Approximate values: calculated results with some random noise added.

The approximate LDA (VASP, on a learned potential's structure) data give the segregation energy per defect for the Rh Σ5(210) grain boundary with B at interstitial site 1 as about -1.66 eV.
The transition level above valence band (+1/0) that approximate HSE06 assigns to Be at the Si position adjacent to S at the C position in 4H-SiC is about 0.1 eV.
We report the approximate r2SCAN with HSE06 band edges hole barrier for NiGa/AlN (0001) (remark: this method failed its lab check) as 2.9 eV.
System: C at the Si position adjacent to Zr at the Si position in low quartz (SiO2); functional: approximate HSE06; transition level below conduction band (0/-1): 1.2 eV.
For the hole barrier for the GaN–amorphous Y2O3 interface (remark: a learned potential made the glass), the approximate r2SCAN with hybrid band edges value is about 0.8 eV.
If approximate r2SCAN is used for B at the Si position adjacent to C at the N position in β-Si3N4, the resulting transition level above valence band (-1/-2) is 2.2 eV.
For reference, the approximate r2SCAN (VASP, relaxed) shift of the electron barrier for tin replacing silicon at site 3 (surrounded by 4 Ti and 2 Si) in atomic plane 1 of sample 7 of an amorphous Ti0.50Si0.50 contact on silicon is about 0.04 eV.
The approximate r2SCAN value of the metastable transition level above valence band (-3/-4) for C at the Si position adjacent to a Si-site vacancy in β-Si3N4 (remark: C_Si–v_Si(-4) may not be converged; C_Si–v_Si can rearrange into a lower defect) is about 2.7 eV.
The approximate r2SCAN prediction for the segregation energy (from the interior of Si) of Se incorporated on Ge or Si sites at the boundary between the Ge layer and the underlying Si(001) (1.69×10¹⁴ per cm²) is 0.0 eV.
Applied to diffusion of interstitial Zn in InGaAs2 (P-4m2, No. 115, ordered zinc-blende, +2 charge state), approximate r2SCAN gives the migration barrier (within the (0 0 1) plane) as 0.53 eV.
If you need the transition level above valence band (0/-2) for B at the Si position adjacent to an interstitial H atom in alpha-quartz SiO2 (remark: B_Si–H_i(-2) is lower with its parts further apart; the host may rearrange around B_Si–H_i(-2)), approximate HSE06 gives 6.97 eV.
